compound; space group; case; functional; result
Li3Mg(CO3)2I; Fd-3; -; ML-r2SCAN meta-GGA; static dielectric constant ε0 7
ThNbSi3 (thorium niobium silicide); P63/mmc; (20-21) surface plane; ML-r2SCAN meta-GGA; specific surface energy 1.7 J/m²